| crystal | symmetry | functional | interband ε2 (2 eV) |
|---|---|---|---|
| PbCa₂LaTe₄ | P2/m | ML-r²SCAN+rVV10 | 2.2 |
| Ba₄Sr₂₈Sn₁₅Rh | Pnnm | ML-r2SCAN | 16 |
| Hf₈Cu₅Pb₂ | Cmmm | ML-r2SCAN | 19 |
| MoV2B6 | Pmma | ML-r2SCAN | 19 |